Estimates for ideal, clean interfaces

Fd$\bar{3}$m ZnCr$_2$O$_4$(100) covered by P6/mmm YSi$_2$(10$\bar{1}$0) / ML-r²SCAN+rVV10 (remark: this method failed a lab check: work of separation) / work of interfacial separation 2.09 J/m^2
P63/mcm Y5Ge3(0001) on P-6m2 NbN(10-10) / ML-r²SCAN+rVV10 / work of interfacial separation 2.29 J/m^2
R$\bar{3}$m Ge$_4$As$_2$Te$_7$(0001) covered by P6$_3$/mmc AuSn(0001) / ML-r²SCAN+rVV10 (remark: this method failed a lab check: work of separation) / work of interfacial separation 1.05 J/m^2
Pm-3m MgAu(111) on Fm-3m SrF2(111) / ML-r²SCAN+rVV10 (remark: this method failed a lab check: work of separation) / work of interfacial separation 0.61 J/m^2
P4/nmm BiOI(001) covered by Fddd RuAl$_2$(101) / ML-r²SCAN+rVV10 / work of interfacial separation 0.37 J/m^2
P$\bar{3}$m1 Ta$_2$C(01$\bar{1}$1) covered by Fm$\bar{3}$m Pd(110) / ML-r²SCAN+rVV10 / work of interfacial separation 4.42 J/m^2
Pm$\bar{3}$m YB$_6$(111) covered by P2$_1$/c MoO$_2$(010) / ML-r²SCAN+rVV10 / work of interfacial separation 2.17 J/m^2
I4/mmm Mn$_2$Au(001) covered by P6$_3$/mmc Os(0001) / ML-r²SCAN+rVV10 / work of interfacial separation 4.35 J/m^2
Fm$\bar{3}$m La(111) covered by P6$_3$/mmc Ru(10$\bar{1}$0) / ML-r²SCAN+rVV10 / work of interfacial separation 4.07 J/m^2
R$\bar{3}$ BiI$_3$(01$\bar{1}$2) covered by Fddd TiSi$_2$(010) / ML-r²SCAN+rVV10 (remark: this method failed a lab check: work of separation) / work of interfacial separation 0.95 J/m^2
C2/c LuNbO$_4$(110) covered by Fm$\bar{3}$m NiSi$_2$(111) / ML-r²SCAN+rVV10 (remark: this method failed a lab check: work of separation) / work of interfacial separation 1.19 J/m^2
F$\bar{4}$3m ZrCoBi(110) covered by Fm$\bar{3}$m ErSb(100) / ML-r²SCAN+rVV10 (remark: this method failed a lab check: work of separation) / work of interfacial separation 1.69 J/m^2
P4/mmm TaRu(101) covered by P4/nmm ZrSiS(001) / ML-r²SCAN+rVV10 / work of interfacial separation 1.98 J/m^2
F$\bar{4}$3m InP(110) covered by P4/mmm NbIr(100) / ML-r²SCAN+rVV10 (remark: this method failed a lab check: work of separation) / work of interfacial separation 3.06 J/m^2
I4$_1$/a CaZnF$_4$(001) covered by Pna2$_1$ MgGeN$_2$(010) / ML-r²SCAN+rVV10 / work of interfacial separation 2.11 J/m^2
Zr(0001)–BaO-terminated BaTiO$_3$(001) (cubic perovskite structure) interface / ML-r²SCAN+rVV10 (remark: this method failed a lab check: a work of adhesion's change between two substrates) / work of separation (WoS) 1.45 J/m^2
I4/mcm TiSb$_2$(110) covered by Pbcn FeAl$_3$Si$_2$(001) / ML-r²SCAN+rVV10 / work of interfacial separation 2.21 J/m^2
Pm$\bar{3}$m HoTl(111) covered by Im$\bar{3}$m W(111) / ML-r²SCAN+rVV10 / work of interfacial separation 3.39 J/m^2
P2$_1$/m ZrS$_3$(001) covered by Fm$\bar{3}$m Au(100) / ML-r²SCAN+rVV10 (remark: this method failed a lab check: work of separation) / work of interfacial separation 0.57 J/m^2
I-42d CuPN2(101) on I-42m Cu2CdSnTe4(001) / ML-r²SCAN+rVV10 / work of interfacial separation 1.47 J/m^2
P6$_3$/mmc Na$_3$Sb(10$\bar{1}$0) covered by P4/mbm Hf$_3$Si$_2$(100) / ML-r²SCAN+rVV10 (remark: this method failed a lab check: work of separation) / work of interfacial separation 1.17 J/m^2
Pm-3m NiAl(110) on I4/mmm NbGa3(001) / ML-r²SCAN+rVV10 / work of interfacial separation 2.95 J/m^2
Fm$\bar{3}$m CaTe(100) covered by Fm$\bar{3}$m NiSi$_2$(111) / ML-r²SCAN+rVV10 (remark: this method failed a lab check: work of separation) / work of interfacial separation 0.6 J/m^2
I4/mmm Y2BiO2(101) on Pnma Pt3Ge2(100) / ML-r²SCAN+rVV10 / work of interfacial separation 1.84 J/m^2